Estimates, from a fitted model

ML-estimated formation enthalpy [eV/atom]
TmO (Fm-3m), -3.1
GaBrO, -1.7
CaI$_{0.47}$Cl$_{1.53}$, -2.5
GaSc2, -0.60
Pr$_3$Fe$_3$Pd$_2$S$_{11}$, -1.3
YRhO$_3$, -2.5
AgPdNO, 0.00
PrAl8Mn4, -0.33
CoAs$_{2.628}$P$_{0.292}$, -0.27
Ag2CuO2, -0.41
Al$_2$FeSn, -0.19
CrPb$_5$S$_8$, -0.50
ZnCl$_{1.92}$I$_{0.08}$, -1.4
AsPt$_2$, -0.27
SrScCl5, -2.6
Sn2As, -0.10